Machine-learning estimates for possibly hypothetical materials (not first-principles results)

We ran ML-r²SCAN+rVV10 on Hf3P4 in Cmmm and found that its 44 component of the elastic stiffness tensor in Voigt notation is 69.6 GPa.
We ran ML-r2SCAN on Mg4Cu8Si28Pd3Ru21 in Cmme, no. 67 and found that its 44 component of the elastic stiffness tensor in Voigt notation is 93.4 GPa.
We ran ML-r2SCAN on Ti3YAl2C2 in P3m1 and found that its 44 component of the elastic stiffness tensor in Voigt notation is 90.6 GPa.
When Ba4Cd3GeO8 in R-3m, no. 166 is calculated with ML-r2SCAN, the 44 component of the elastic stiffness tensor in Voigt notation is 30.3 GPa.
We ran ML-r2SCAN on Ca4GaSnN2 in P-6m2, no. 187 and found that its 44 component of the elastic stiffness tensor in Voigt notation is 33.5 GPa.
We ran ML-r2SCAN on Sr3Fe3Co11As8P6 in I-4m2, no. 119 and found that its 44 component of the elastic stiffness tensor in Voigt notation is 61.8 GPa.
When La8Y4Ge9 in I41/acd is calculated with ML-r2SCAN, the 44 component of the elastic stiffness tensor in Voigt notation is 30.5 GPa.
We ran ML-r2SCAN on Ca3AlAs3 in Pnma, no. 62 and found that its 44 component of the elastic stiffness tensor in Voigt notation is 31.8 GPa.